About these data: all values are estimated by a machine-learned model of the named method and are neither calculated nor measured. Some random noise has been added.

Applied to an adsorbed Cl atom and Co at a site normally held by Mo side by side in monolayer MoS2, ML-HSE06 gives the neutral complex binding energy as 1.92 eV.
When an extra Ti atom between lattice sites with the Ru_i defect as its nearest neighbour in SiC (P63mc) is treated with ML-HSE06, the neutral-pair binding energy (positive when the pair is more stable than its separate neutral parts) is 2.19 eV.
Within ML-HSE06, the defect binding energy (pair and separate parts all uncharged, positive means bound) for a complex of Pd on a host lattice site and one Zn atom in place of a host Si atom at nearest-neighbour separation in Si comes to about 0.6 eV.
ML-r2SCAN segregation energy (dopant energy at the best interface site minus that inside the semiconductor) for interstitial Co at the interface between Mo3Ge and Si(110) (remark: an idealized interface): -2.9 eV.
